Values estimated by a neural network for real and hypothetical materials (not simulated directly):

Task: estimate the ML-r2SCAN+rVV10 with HSE06 band edges result for Ag₃PO₄(110) [P-43n]/La₂Pd₂O₅(110) [P4₂/m].
Answer: hole barrier from Ag₃PO₄ into La₂Pd₂O₅ -0.27 eV